All values below are estimates from a machine-learned model of what the named method would give, not calculations or measurements. Some random noise has been added.

Estimated r2SCAN+rVV10 puts the film-substrate work of separation (including relaxation, with the impurity remaining on the surface where it is more stable) for a film of Pt(001) on O-ended delafossite-type PdCoO2(0001) with a sheet density of 1.2e15 sulfur atoms per cm² at the interface (remark: this method has passed no lab check, and failed one on pairs that react) at 0.4 J/m^2.
For the total cluster binding energy of a single Sb2PV defect in diamond-cubic Ge (Fd-3m) (remark: all defects neutral), estimated HSE06 yields 4.66 eV.
Note on Li on Ge's site next to interstitial Sc in zinc-blende SiGe (F-43m, an ordered alloy): binding energy (positive if they attract) (between neutral defects) with estimated HSE06 is about 2.8 eV.
The entry for a complex of an antimony-for-silicon substitution and interstitial fluorine (Sb_Si–F_i) in zircon-type HfSiO4 records the estimated HSE06 Eb (positive if bound) for neutral defects as about 6.2 eV.
Next is a vacancy of O next to Br on O's site in InGaZnO4 (P2/m, an ordered alloy), where estimated HSE06 puts the binding energy (positive if they attract) (between neutral defects) at -0.5 eV.
Evaluating the overall binding energy for the Al2Mg2V complex in diamond cubic Si (Fd-3m) (remark: all defects neutral) with estimated HSE06 gives 5.8 eV.
For the relaxed separation work (lower of the values for leaving the impurity on the film or on the substrate) for an overlayer of Ni(111) on orthorhombic perovskite-type LaInO3(100) with an amount of zirconium equivalent to 1/3 ML at the buried interface (remark: not checked against measurements), the estimated r2SCAN value is 2.3 J/m^2.
For the binding energy (positive if they attract) (between neutral defects) of the Al_{i}-Zr_{Si} complex in zinc-blende GeSi (an ordered alloy), estimated HSE06 yields 2.7 eV.
With estimated HSE06, the pairing energy (neutral pair from neutral constituents, isolated defects minus complex) for Pt on Ge's site next to interstitial F in zinc-blende SiGe (F-43m, an ordered alloy) is 0.6 eV.
When the Li_{Ge}–Cu_{i} center in α-Ge is treated with estimated HSE06, the Eb (positive if bound) for neutral pair from neutral constituents is 1.3 eV.
If you need the relaxed work of separation (cost per unit area of detaching the film, with the impurity on the more favourable face) for a film of Nb(110) on anti-CdI2-type Ta2C(0001) with chlorine at 13.2 atoms per nm² at the interface (remark: this method has passed no lab check, and failed one on pairs that react), estimated r2SCAN+rVV10 gives about 2.0 J/m^2.
The predicted binding energy (positive if they attract) (between neutral defects) for the Li-Au pair (Li_Sn–Auᵢ) in α-SnO, using estimated HSE06, is about 0.7 eV.
For reference, the estimated r2SCAN best-site segregation energy (interface minus semiconductor interior) for an extra niobium atom between lattice sites at the plane of contact between CuZn and Si(111) (remark: an idealized interface) is about -1.04 eV.
Method: estimated HSE06; property: binding energy Eb (energy released on pairing) for neutral pair from neutral constituents; structure: In on Ge's site next to Mn on Si's site in zinc-blende SiGe (F-43m, an ordered alloy); value: about 0.38 eV.
